Estimated by a model fitted to DFT

At the ML-r2SCAN+rVV10 level, a film of tetragonal SrS2 (112) on orthorhombic NiFe2O4 (100) [spinel (110)] shows a work per unit area to separate the interface into two free surfaces of 1.28 J/m². At the ML-r2SCAN+rVV10 level, a film of cubic ScAl3 (111) on cubic LaB6 (111) shows a work per unit area to separate the interface into two free surfaces of 2.82 J/m². At the ML-r2SCAN+rVV10 level, a film of cubic NbC (100) on orthorhombic KAs (001) (remark: this method failed a lab check: work of separation) shows a work per unit area to separate the interface into two free surfaces of 0.47 J/m². According to ML-r2SCAN+rVV10, a film of triclinic Nb2Se9 (001) on tetragonal CdGeAs2 (100) has a work per unit area to separate the interface into two free surfaces of 0.45 J/m².